Properties predicted by machine learning for known or invented materials

According to ML-DFT-r2SCAN, paired Mg-on-Cu and Cu-on-Mg antisites in cubic MgAg₂Cu intermetallic in #225 (charge: 0) has an energy to exchange two nearby atoms of 0.17 eV.
At the ML-r2SCAN+rVV10 level, GaAgBi2 in P-3m1 shows a shear modulus of 16.0 GPa.
According to ML-DFT-r2SCAN, a LaGa₂/AlN (101̄0) Schottky contact has an interface energy of 1.75 J/m².
According to ML-DFT-r2SCAN, a CoSi/ZnS (110) Schottky contact has an interface energy of 2.08 J/m².
According to ML-DFT-r2SCAN, trigonal Al₂GeTe₂ in #156 has a static dielectric constant of 10.1.
At the ML model of the study of a defect (r2SCAN+rVV10, against HSE06's band edges) level, an Inᵢ center in orthorhombic BaAg₂SiSe₄ in #23 (remark: further charges may be stable) shows a defect's formation energy in mid-gap, under the growth that favours it of 2.81 eV.
According to ML-DFT-HSE06, a (001) slab of monoclinic Ba₆Y₂Ga₄O₁₅ (barium yttrium gallium oxide) in #5 (from the bulk band edges) has an ionization energy of 5.25 eV.
At the ML-r2SCAN+rVV10 level, SnS₂ monolayer/Ti (0001) shows a unrelaxed work of separation of 8.71 J/m².
At the ML-DFT-r2SCAN level, Sr2MgNi3Ga4 in P-1 shows a plasma frequency of 3.65 eV.
According to ML-DFT-r2SCAN, a (011̄2) slab of rhombohedral Ti₄Fe₃Co intermetallic in #166 has a work function of 3.72 eV.
At the ML-DFT-r2SCAN level, Sr3GeO4(O2) in Pbcn shows an electron effective mass of 0.58 electron masses.
At the ML-DFT-HSE06 level, a Co_Cu center in lapieite (CuNiSbS₃) (remark: further charges may be stable) shows a transition level above valence band (+1/0) of 0.87 eV.